# Output of a DFT surrogate for known or invented materials (not calculations)

Formula  Symmetry  Theory  Result
Mg₁₄AuBi  P6̄m2  ML-r2SCAN meta-GGA  absorption cross section per unit volume of a small sphere in water from 400 to 700 nm 7.30 μm²/μm³
CuNiGe2O6  C2/m  ML-r²SCAN+U+rVV10  saturation magnetic polarisation Js 0.001 T